README: all listed values are machine-learned estimates of what the stated method would give and should not be cited as calculations or measurements. Some random noise has been added.

For reference, the surrogate HSE06 neutral binding energy (referenced to the two isolated neutral defects, positive if pairing is favoured) for a pair of adjacent defects in SiGe, ordered as zinc blende (the real alloy is random) comprising a single C interstitial and Zn occupying one Si site is 1.17 eV.
[surrogate HSE06] The binding energy (neutral pair relative to its separate neutral parts, positive if bound) for the P_Si substitutional defect and Fe at a site normally held by Si on neighbouring sites in SiGe, ordered as zinc blende (the real alloy is random) is 1.2 eV.
For the incremental binding energy (separate cluster and interstitial minus the combined complex, all neutral) for the Te2V complex in Si after capturing an interstitial H atom, the surrogate HSE06 value is 2.66 eV.
Entry for the nearest-neighbour configuration of one Nb atom in place of a host Si atom and a single Ta interstitial in SiGe (F-43m): surrogate HSE06 neutral-pair binding energy = 2.0 eV.
Within the surrogate HSE06 approximation, the defect-pair binding energy (all species neutral, positive for attraction) for the 1NN complex of the F_Si substitutional defect with one Au atom in place of a host Si atom in Si (Fd-3m) takes the value 2.1 eV.
In the case of the first-neighbour pair formed by the Cu interstitial and Fe occupying one Ge site in SiGe, ordered as zinc blende (the real alloy is random), the pair binding energy (energy of the isolated neutral defects minus that of the neutral pair) from surrogate HSE06 is 1.8 eV.
At the surrogate HSE06 level, the capture energy (drop in energy on adding one neutral interstitial to the neutral cluster) for the Zr interstitial bound to a single S3V defect in Ge (Fd-3m) is 2.8 eV.
In surrogate HSE06, the total complex binding energy (summed formation energies of the neutral constituents minus that of the neutral cluster) associated with a monovacancy with one B and three C substituted in its first shell in Ge (Fd-3m) is about 0.21 eV.
According to surrogate HSE06, the neutral complex binding energy for the first-neighbour pair formed by Re occupying one Ge site and Ba at a site normally held by Si in SiGe, ordered as zinc blende (the real alloy is random) equals 1.8 eV.
Turning to the Ru interstitial in the first coordination shell of one O atom in place of a host Si atom in SiGe (F-43m), the surrogate HSE06 defect binding energy (pair and separate parts all uncharged, positive means bound) amounts to about 2.10 eV.
Here the neutral-pair binding energy for substitutional Mg on the Si site in the first coordination shell of Co substituting for Ge in SiGe (F-43m) is given by surrogate HSE06 as 0.6 eV.
The predicted association energy (energy released on pairing, with all species neutral) for P at a site normally held by Ge as a nearest neighbour of Co at a site normally held by Si in SiGe, ordered as zinc blende (the real alloy is random), using surrogate HSE06, is 1.9 eV.
The surrogate HSE06 result for the binding energy (drop in energy from two distant neutral defects to one neutral pair) of the nearest-neighbour configuration of Mn occupying one Si site and an extra C atom between lattice sites in silicon is about 2.4 eV.
The surrogate HSE06 total binding energy (fully separated minus clustered, neutral charge states throughout) for a vacant site bordered by two Mg and one Zn in substitutional positions in silicon is 5.7 eV.
For one Ta atom in an interstitial position bound to a vacancy decorated with three Mg on adjacent substitutional sites in Si (Fd-3m) (remark: all defects neutral), the interstitial-to-cluster binding energy expected from surrogate HSE06 is 2.85 eV.
The surrogate HSE06 trapping energy (energy released when the neutral cluster binds one more neutral interstitial) for germanium containing one O atom in an interstitial position attached to the dopant-decorated vacancy Si4V is 2.5 eV.
Checked the surrogate HSE06 defect-defect binding energy for a complex of a single Hf atom replacing Ge and As at a site normally held by Ge at nearest-neighbour separation in Ge (remark: all defects neutral) and got about 1.23 eV.
Within surrogate HSE06, the interstitial binding energy (relative to the existing neutral cluster and a distant neutral interstitial, positive if bound) for germanium containing interstitial Zn attached to a complex of one vacancy and three P on adjoining lattice sites comes to about 4.4 eV.
